Estimates, from a fitted model

For each compound: ML-estimated ΔH_f [eV per atom]; ML-estimated Debye temperature [kelvin]; ML-estimated average atomic volume [Å³]; ML-estimated rigidity modulus [GPa]; ML-estimated Young's modulus [GPa]
MgTe5 is -0.31 160 32.5 13.6 35.1
Mn4Te11 is -0.31 190 28.8 20.6 51
Zr3Ge is -0.62 280 20.8 59 156
ZrBr4 is -1.58 130 33.3 6.2 16.0
GeSeO3 is -1.29 320 14.54 24.9 62
TbOBr (R-3m, #166) is -3.28 230 20.3 26.3 65
Rb2NaGdCl6 (Fm-3m) is -2.43 200 29.9 10.8 27.1
Nd2SiB2O8 is -3.38 560 11.05 76 193
TiO3 is -2.49 530 10.99 53 130
Sr4LiP3O12 is -3.18 460 13.21 41.4 100
Ti3MnPd6 is -0.58 290 15.12 55 149
CaLa4HfFe2O11 is -3.24 410 13.29 64 161
Co2LaTb is -0.16 190 21.7 20.6 57
Al0.89B0.14Cu1.86 is -0.17 370 12.44 55 148
W23C7 is -0.04 390 13.11 164 417
Rb5MnN4 (Pmmn) is -0.23 180 24.7 9.7 25.2
MoFeO3 (Pnma, #62) is -1.82 470 10.74 62 167
Li9Si4 is -0.25 550 15.62 30.2 71
H2Ge6O13 is -1.81 480 10.84 53 138
KS3 is -0.63 220 26.0 8.5 21.5
LiBi3Te5S2 is -0.36 150 29.4 15.1 38.0
Ca2Zn17 is -0.21 360 16.45 47.2 124
AlBr6K3 is -1.85 150 33.5 6.5 16.6
As2F6 is -2.19 190 16.48 7.0 16.8